* BiScNbO6 (space group P42nm): ML-DFT-HSE06 predicted band gap 0.0 eV
* Ce4WO10 (space group I4/m): ML-DFT-HSE06 predicted band gap 1.3 eV
* CsBr3 (space group Pnma): ML-DFT-HSE06 predicted band gap 3.3 eV
* Pt(PO4)(OH) (space group P-1): ML-DFT-HSE06 predicted band gap 3.1 eV
* Th3MgAl3Te4P5 (space group P1): ML-DFT-HSE06 predicted band gap 1.4 eV
* OsIn (space group I41/a): ML-QSGW predicted band gap 0.4 eV
* NaFeO(SeO3) (space group P212121): ML-HSEsol predicted band gap 3.5 eV
* Ti3PdRh4 (space group R-3m): ML-DFT-HSE06 predicted band gap 0.0 eV
* Na2CaCl4 (space group I4/mmm): ML-DFT-HSE06 predicted band gap 6.4 eV
* CuHgBe2GaTe5 (space group C2221): ML-DFT-HSE06 predicted band gap 1.6 eV
* C32H36N2O4S2 (space group P-1): ML-DFT-HSE06 predicted band gap 3.2 eV
* Be3TeSe2 (space group P61): ML-DFT-HSE06 predicted band gap 3.3 eV
* C6H6CdN8O4 (space group C2/c): ML-DFT-HSE06 predicted band gap 5.3 eV
* Na5PI2 (space group R-3m): ML-DD-RSH-CAM predicted band gap 2.5 eV
* Ti2InAs2O (space group I4/mcm): ML-DFT-HSE06 predicted band gap 0.0 eV
* SrSnBiI (space group R-3m): ML-DFT-HSE06 predicted band gap 0.4 eV
* ZnInSbTe (space group Pca21): ML-DFT-HSE06 predicted band gap 1.2 eV
* AlPdOF5 (space group I4mm): ML-DFT-HSE06 predicted band gap 2.6 eV
* ordered K0.25Na0.75AlGeO4 (space group P21): ML-DFT-HSE06 predicted band gap 5.6 eV
* C4H6PtS6 (space group P21/c): ML-DD-r2SCANH with spin-orbit coupling predicted band gap 2.7 eV
* ScSnSbO6 (space group P-31c): ML-DFT-HSE06 predicted band gap 4.6 eV
* CaLa2Te4 (space group P2/m): ML-HSE06 with spin-orbit coupling predicted band gap 1.2 eV
* BiCu2AlSe4 (space group I-42m): ML-DFT-HSE06 predicted band gap 1.0 eV
* ScCoO3 (space group Pnma): ML-DFT-HSE06 predicted band gap 3.4 eV